Estimates, from a fitted model

ML-estimated formation enthalpy [eV/at.]:
Li2As | -0.70
TeCdO4 | -1.3
AlCo2 (#227) | -0.30
NaH2IO | -1.2
Sr3Y4O9 | -3.6
Tm3Au | -0.53
Ga3Zn2N | -0.08
IrSi2 | -0.50
KInCl4 | -1.7
SeF6 (#62) | -1.6
DyOF | -4.2
Ge2Sb2O | -0.44
LuBiO3 | -2.5
K2TiI6 | -1.2
O0.6Nb0.4N | -1.1
In3Re | 0.05
Er2Mn (#180) | -0.07
Na4ZrSe5 | -1.3
SnH2 | 0.20
Cs2CdF4 | -2.8
EuMo2 | 0.09
Zr2Ru | -0.44
LaCr2TeNO10 | -2.0
NiP4Pt2 | -0.53